Approximate values from a learned model for possibly hypothetical materials.

With ML-r2SCAN, we obtain for InRh2La6 (C2/m) a −ε1/ε2 at 633 nm of 0.21.